Formula; Functional; Interface spacing [angstrom]
Hf(0001) on a ZrN(110) (rock salt type) substrate; ML-r²SCAN+rVV10; 2.1
CuAu(101) on an YSi(010) (CrB type) substrate; ML-r²SCAN+rVV10; 2.3
K(110) on Ni2B(101) (CuAl2 structure); ML-r²SCAN+rVV10; 2.2
Ir(111) on a V₂C(111) (ζ-Fe2N type) substrate; ML-r²SCAN+rVV10; 1.6